Estimates for ideal, clean interfaces

ML-r2SCAN+rVV10 gives the TiSi₂(010) [Cmcm]/ScAlN₂(110) [wurtzite (10-10)] interface (remark: this method failed a lab check: work of separation) a work of separation of 2.09 J/m².
ML-r2SCAN+rVV10 predicts that the Ni₂Si(001)/BaBiO₃(111) interface (remark: this method failed a lab check: work of separation) has a work of separation of 3.11 J/m².
ML-r2SCAN+rVV10 gives the V₂C(010)/NbGe₂(10-10) interface a work of separation of 3.94 J/m².
ML-r2SCAN+rVV10 predicts that R32 Ni3Se2(11-20) on P21/m TiS3(001) (remark: this method failed a lab check: work of separation) has a work of separation of 1.77 J/m².
ML-r2SCAN+rVV10 predicts that the Gd₂BiO₂(001)/CuPN₂(101) interface (remark: this method failed a lab check: work of separation) has a work of separation of 3.08 J/m².
ML-r2SCAN+rVV10 gives the bcc W(110)/TaN(10-10) [P-62m] interface a work of separation of 4.73 J/m².
ML-r2SCAN+rVV10 gives the NbTe₂(10-1)/BaSiO₃(001) interface (remark: this method failed a lab check: work of separation) a work of separation of 0.3 J/m².
ML-r2SCAN+rVV10 predicts that Fm-3m Co(111) on Pm-3m SrMg(100) has a work of separation of 2.41 J/m².
ML-r2SCAN+rVV10 gives P6/mmm HfB2(10-11) on F-43m CuCl(110) (remark: this method failed a lab check: work of separation) a work of separation of 1.68 J/m².
ML-r2SCAN+rVV10 predicts that the TmIn₃(110)/Mg₂Sn(110) interface (remark: this method failed a lab check: work of separation) has a work of separation of 1.52 J/m².
ML-r2SCAN+rVV10 gives the Pd₃Te₂(010)/CuInSe₂(110) interface (remark: this method failed a lab check: work of separation) a work of separation of 0.93 J/m².
ML-r2SCAN+rVV10 gives Fm-3m YP(100) on Pm-3m LaMg(110) a work of separation of 1.39 J/m².
ML-r2SCAN+rVV10 predicts that P4/mbm Mo3B2(110) on Pm-3m TmAu(110) has a work of separation of 3.58 J/m².
ML-r2SCAN+rVV10 predicts that the VTc(111)/Nb₃B₄(001) interface has a work of separation of 4.59 J/m².
ML-r2SCAN+rVV10 gives Rh(111) on B-ended Ta2B(001) (CuAl2 structure) (remark: this method has passed no lab check, and failed one on pairs that react) a work of separation of 5.31 J/m².
ML-r2SCAN+rVV10 predicts that the Sc₂C(01-11)/HgCdO₂(100) interface (remark: this method failed a lab check: work of separation) has a work of separation of 5.9 J/m².